These calculated values have been blurred a little, so none is exact

approximate HSE06 gives F at an O site beside C on the O site in monoclinic HfO2 [P21/c] (remark: C_O–F_O(+7) has rearranged away from the named sites; C_O–F_O(+7) may not be converged; C_O–F_O(+5) may not be converged) a transition level above valence band (+7/+5) of 1.67 eV.